Calculated results with some random noise added

1. polar orthorhombic HfO2, F replacing an O atom: approximate HSE06 ε(+1/-1) measured down from the conduction band edge 0.43 eV